Estimates for ideal, clean interfaces

Crystal & Theory & Remark & W_sep [J/m²] \\
\hline
α-Ti3AlC2(0001)/1T'-MoTe2(001) junction & ML-predicted r2SCAN+rVV10 & - & 2.26 \\
tetragonal Zr2Ni(211)/cubic antiperovskite Ca3PN(100) junction & ML-predicted r2SCAN+rVV10 & this method failed a lab check: work of separation & 2.02 \\
cubic HfB12(110)/tetragonal ZrSiSe(001) junction & ML-predicted r2SCAN+rVV10 & - & 1.12 \\
B2 TbMg(111)/cubic ZrRu(110) junction & ML-predicted r2SCAN+rVV10 & - & 2.76 \\
B-terminated aluminium diboride-structured YB2(0001) covered by Ce(111) & ML-predicted r2SCAN+rVV10 & this method has passed no lab check, and failed one on pairs that react & 5.7 \\
P-6m2 ZrTe(11-20) on Pnma NaMgF3(010) & ML-predicted r2SCAN+rVV10 & this method failed a lab check: work of separation & 0.64 \\
Fm-3m Al(110) on P6/mmm NbAu2(11-20) & ML-predicted r2SCAN+rVV10 & - & 2.95 \\
marcasite-type CuSe2(001)/tetragonal Co2B(101) junction & ML-predicted r2SCAN+rVV10 & - & 2.49 \\
Mo-terminated A15-structured Mo3Si(001) covered by Mg(0001) & ML-predicted r2SCAN+rVV10 & this method has passed no lab check, and failed one on pairs that react & 2.23 \\
cubic TiN(100)/Mn5Si3-type Y5Si3(10-10) junction & ML-predicted r2SCAN+rVV10 & - & 1.68 \\
L12 ScRh3(111)/CsCl-type NdCd(110) junction & ML-predicted r2SCAN+rVV10 & - & 3.23 \\
C15 ScNi2(110)/cubic ScPd3(110) junction & ML-predicted r2SCAN+rVV10 & - & 4.33 \\
Pmmn RuB2(001) on Fm-3m Pt(111) & ML-predicted r2SCAN+rVV10 & - & 4.81 \\
tetragonal CuGaS2(101)/rhombohedral Ga3PO7(11-20) junction & ML-predicted r2SCAN+rVV10 & - & 0.98 \\
Pu2C3-type Y2C3(100)/orthorhombic FeB(210) junction & ML-predicted r2SCAN+rVV10 & - & 2.5 \\
cubic HoTe(100)/chalcopyrite CuInTe2(110) junction & ML-predicted r2SCAN+rVV10 & this method failed a lab check: work of separation & 0.83 \\